Machine-learning estimates, not calculations

crystal & space group & case & functional & result \\
\hline
polar orthorhombic HfO$_2$ & Pca2$_1$ & complex formed by interstitial Hf and Hf-site Al & surrogate hybrid DFT (HSE06) & complex binding energy for (Al$_{\mathrm{Hf}}$-Hf$_{\mathrm{i}}$)$^{+3}$ from Al$_{\mathrm{Hf}}^{-1}$ + Hf$_{\mathrm{i}}^{+4}$ (energy released on pairing) 2.1 eV \\
4H-SiC & P6$_3$mc & complex formed by interstitial Co and Si-site Ga & ML-predicted hybrid DFT (HSE06) & complex binding energy for neutral pair from neutral constituents (energy released on pairing) 3.05 eV \\